Approximate values from a learned model (not calculations).

- RbCoS$_{2}$O$_{8}$ (P$\bar{3}$, No. 147): ML-HSE clamped-ion dielectric permittivity ε(∞) 3.00
- Hg$_{3}$TcV$_{3}$Zr$_{4}$Pr$_{3}$ (P1, No. 1): ML-r²SCAN bulk modulus B 80 GPa
- TiSr$_{6}$O$_{8}$ (Fm$\bar{3}$m, No. 225), N incorporated on the O sublattice (NO), at the allowed chemical potentials that minimize its formation energy: ML-r²SCAN with HSE06 band edges (remark: further charges may be stable) E$_{form}$ (E$_{F}$ at midgap) 1.58 eV
- P5Pb8O17 (P-421m): ML-r²SCAN+rVV10 formation energy -1.88 eV per atom
- HCaFeF6 (P-31c), (10-12) surface: ML-r²SCAN ionization potential (IP) 8.43 eV
- Sr6Cr2Po6Sb3As7 (I4/mmm): ML-r²SCAN+rVV10 ħω_p 3.71 eV
- Hf$_{0.7}$Ti$_{0.3}$O$_{1.22}$N$_{0.52}$ gate dielectric on 4H-SiC: ML-r²SCAN with hybrid band edges (remark: a learned potential made the glass; this method failed a lab check) conduction band discontinuity (insulator relative to the semiconductor) -0.36 eV
- Ti$_{3}$ZrSr$_{4}$O$_{12}$ (P4/mmm, No. 123), calculated at 300 K: ML-r²SCAN monoisotopic lattice thermal conductivity 3.7 W/mK
- Ba$_{4}$SeS$_{3}$ (P2/c, No. 13), calculated at 300 K: ML-r²SCAN monoisotopic lattice thermal conductivity 4.5 W/mK
- SrCl$_{2}$·6H$_{2}$O (P321, No. 150): ML-r²SCAN and r²SCAN+rVV10 clamped-ion dielectric permittivity ε(∞) 2.39
- PdCuSrF$_{6}$ (P$\bar{1}$, No. 2): ML-r²SCAN bulk modulus B 57 GPa
- CsGeTe$_{2}$ (P6$_{3}$mc, No. 186): ML-r²SCANh formation energy -0.63 eV per atom
- In$_{13}$Sr$_{7}$ (P$\bar{3}$m1, No. 164): ML-r²SCAN estimated bandgap energy 0.00 eV
- RaZnCO$_{3}$F$_{2}$ (P6$_{3}$/m, No. 176): ML-r²SCAN (remark: without LO-TO splitting) ω$_{max}$(Γ) 1439 1/cm
- fcc aluminum, isolated V impurity: ML-r²SCAN solution enthalpy referenced to the pure solute element -0.74 eV
- RhY$_{3}$Si$_{3}$ (C2/m, No. 12): ML-r²SCAN shear modulus of elasticity 68 GPa